Machine-learning estimates, not calculations

Within ML-r²SCAN+rVV10, a MgCu2-type NdPt2(111)/cubic Ir(110) junction is found to have a work of separation of 4.66 J/m2.
Within ML-r²SCAN+rVV10, a β-Co(111)/CsCl-type TbMg(100) junction is found to have a work of separation of 3.25 J/m2.